Values estimated by a neural network for known or invented materials.

Formula & Symmetry & Functional & Bulk modulus B$_{0}$ [GPa] \\
\hline
orthorhombic Ir$_{8}$GaB$_{2}$ & Fdd2 & ML-r2SCAN meta-GGA & 309 \\